These calculated values have been blurred a little, so none is exact

compound & system & theory & thermodynamic +1/-2 level above the valence band [eV] \\
\hline
monoclinic HfO2 & N atom occupying an O site next to Sc at a Hf site & approximate HSE06 & 2 \\